Estimates for ideal, clean interfaces

We ran estimated r2SCAN+rVV10 on TiTe2(0001) [P-3m1] deposited on ZnS(110) [F-43m] (remark: this method failed a lab check: work of separation) and found that its work of separation per unit area is 0.22 J m⁻².

When the ReB2(10−10)/Ca(001) interface is calculated with estimated r2SCAN+rVV10 (remark: this method has passed no lab check, and failed one on pairs that react), the interface separation energy is 2.9 J m⁻².

When Fm-3m KCl(110) on F-43m GaN(100) is calculated with estimated r2SCAN+rVV10, the work of separation per unit area is 0.83 J m⁻².

We ran estimated r2SCAN+rVV10 on YCuO2(11-22) [P6_3/mmc] deposited on SnF3(100) [Fm-3m] and found that its work of separation per unit area is 1.07 J m⁻².

We ran estimated r2SCAN+rVV10 on CaAg(001) [Cmcm] deposited on TaN(10-10) [P-6m2] and found that its work of separation per unit area is 1.83 J m⁻².

When Cr2AlC(10-10) [P6_3/mmc] deposited on SrAs(10-10) [P-62m] is calculated with estimated r2SCAN+rVV10 (remark: this method failed a lab check: work of separation), the work of separation per unit area is 1.35 J m⁻².

When WSi2(110) [I4/mmm] deposited on SrWO4(112) [I4_1/a] is calculated with estimated r2SCAN+rVV10 (remark: this method failed a lab check: work of separation), the work of separation per unit area is 1.01 J m⁻².

When the LaOCl(001)/Cd(0001) interface is calculated with estimated r2SCAN+rVV10 (remark: this method failed a lab check: a work of adhesion's change between two substrates), the interface separation energy is 0.34 J m⁻².

When Cmce LaOS(110) on P63/mmc InSe(0001) is calculated with estimated r2SCAN+rVV10, the work of separation per unit area is 0.38 J m⁻².

We ran estimated r2SCAN+rVV10 on Mo(110) [Im-3m] deposited on GaN(11-20) [P6_3mc] (remark: this method failed a lab check: work of separation) and found that its work of separation per unit area is 2.95 J m⁻².

When CaPdF6(01-12) [R-3] deposited on AgGaS2(103) [I-42d] is calculated with estimated r2SCAN+rVV10, the work of separation per unit area is 0.52 J m⁻².

When LuRh2(100) [Fd-3m] deposited on Nd(0001) [P6_3/mmc] is calculated with estimated r2SCAN+rVV10, the work of separation per unit area is 3.3 J m⁻².

We ran estimated r2SCAN+rVV10 on NbAs2(20-1) [C2/m] deposited on Ti(0001) [P6_3/mmc] and found that its work of separation per unit area is 3.98 J m⁻².

We ran estimated r2SCAN+rVV10 on CrB(021) [Cmcm] deposited on TbPO4(110) [I4_1/amd] (remark: this method failed a lab check: work of separation) and found that its work of separation per unit area is 1.68 J m⁻².

We ran estimated r2SCAN+rVV10 on Au(100) [Fm-3m] deposited on RuAl(111) [Pm-3m] and found that its work of separation per unit area is 3.34 J m⁻².

When the Ta2O5(110)/In(101) interface is calculated with estimated r2SCAN+rVV10 (remark: this method failed a lab check: a work of adhesion's change between two substrates), the interface separation energy is 0.82 J m⁻².